compound	symmetry	system	theory	remark	result
BaMoMn(PO4)2	P-1	-	ML-r2SCAN+U	-	rigidity modulus 34 GPa
glassy SiAlTaOxNy (Si:Al:Ta = 60:22:18, O:N = 67:33)	-	-	an ML model of a learned potential	-	mass density (ρ) 3.8 g/cc
manganese(IV) oxide	I4132	-	ML-r2SCANh	-	static k value 13
NbIr/InGaP2(110) Schottky junction	-	-	ML-r2SCAN with HSE06 band edges	this method failed a lab check	n-type Schottky barrier height 0.7 eV
Ba9Sr3Ca4O16	P3m1	at T = 300 K	ML-r2SCAN	-	κ_lat without phonon-isotope scattering 1.8 W/mK
Zr2Te2P7Br2Cl3	P-1	-	ML-r2SCAN+rVV10	-	electron effective mass m* 2.1 m₀
P6S13	P21/m	-	ML-r2SCAN	-	hole effective mass mp* 3 m₀
Ti3AlC2 on InAlAs2(001)	-	-	ML-r2SCAN	-	interfacial energy per unit area (γ_int) -0.5 J m-2
Pd4Cu3Al	I4/mmm	-	ML-r2SCAN	-	estimated bandgap energy 0.0 eV
Rb3Ca2US6	C2/m	Ca-on-Rb antisite (Ca_Rb), in the growth regime where the defect forms most readily	ML-r2SCAN with HSE06 band edges	further charges may be stable	formation energy (EF = Eg/2) 0.1 eV
W3V on amorphous ZrO2	-	-	ML-r2SCAN	a learned potential made the glass	work of separation W_sep without relaxation 3.3 J m-2
β-AlGaO3/β-Ga2O3 on β-In0.25Ga1.75O3(−201)	-	-	an ML model of a dielectric-dependent hybrid + SOC	this method failed a lab check	hole barrier from β-AlGaO3 into β-Ga2O3 -0.1 eV
CaCdBr4	I41/a	-	ML-r2SCAN+rVV10	-	compression modulus 29 GPa
Sr2BiAlS5	Cmc21	(010) surface	ML-r2SCAN	-	surface energy σ 0.5 J m-2
HoMoO4F	P21/c	-	ML-r2SCAN	-	compression modulus 96 GPa
ZnAlPSe	R3m	N on the Se site (N_Se), in the growth regime where the defect forms most readily	ML-r2SCAN with HSE06 band edges	further charges may be stable	formation energy (EF = Eg/2) 2.1 eV
Hf2TaN2	R3m	-	ML-PBEsol	-	formation energy per atom -1.4 eV/atom
Ru2TaSn	I4/mmm	neutral missing Ru atom (v_Ru), ruthenium chemical potential at its upper limit	ML-r2SCAN	-	formation energy 0.9 eV
non-crystalline Mg24.5Ga20.9O51.8N2.7	-	-	ML-r2SCAN+rVV10	a learned potential made the glass	mass density (ρ) 4.1 g/cc
SrCa3Si4O12	Pna21	-	ML-r2SCAN+U and HSE06	-	static k value 8
Ti2NbGa2	P4/mbm	-	ML-r2SCAN	-	estimated bandgap energy 0.0 eV
a-WFeTiB (atomic ratio W:Fe:Ti:B = 52:19:5:24)	-	-	ML-r2SCAN	a learned potential made the glass	formation energy per atom 0.1 eV/atom
Na2Ti2Nb6Tl2O23	Pnma	-	ML-r2SCAN, averaged at 300 K, over all directions	-	average hole effective mass 6 m₀
platinum	-	Ga in dilute solid solution	ML-r2SCAN	-	solution energy relative to the elemental solute -1.8 eV